Estimates, from a fitted model

# ML-estimated volume per atom [Å³/atom]; ML-estimated modulus of rigidity [GPa]; ML-estimated Debye temperature [K]; ML-estimated formation enthalpy [eV/atom]
GaO7Tb3Zn: 13.19, 64, 413, -3.19
ordered AgW$_{1.5}$Mo$_{1.5}$O$_8$ (space group C2, #5): 12.06, 50, 353, -1.89
Li$_2$N$_3$Tb: 10.75, 75, 516, -0.86
FeGeY: 18.49, 53, 340, -0.61
Al$_4$Eu$_3$P$_4$: 22.9, 39, 327, -1.04
Al$_2$BaSe$_4$ (space group Cccm, #66): 28.5, 19, 224, -1.56
CoSrNa₂P₂O₈ (space group P2₁/c, No. 14): 12.46, 35, 457, -2.59
F$_7$LiMn$_3$: 12.40, 30, 414, -2.97
C9H9Br2NO: 11.74, 4.1, 211, -0.10
GdAlCl₆: 26.5, 10, 206, -2.24
C$_3$N$_6$Nd$_2$: 13.98, 38, 377, -0.82
BaBr$_6$Ti: 31.3, 9, 148, -1.80
KFeSiS4: 23.8, 12, 249, -1.01
Cd$_2$H$_6$HoNO$_9$: 10.36, 18, 305, -1.32
Ag$_6$C$_6$N$_2$O$_4$Sr: 15.52, 18, 216, -0.30
CdCoO$_6$Sr$_2$: 13.09, 39, 349, -1.94